These calculated values have been blurred a little, so none is exact

approximate HSE06 gives Si on Hf's site next to Ta on Hf's site in HfO2 (space group Pca21) a (+2/+1) double donor level above the valence band of 0.8 eV.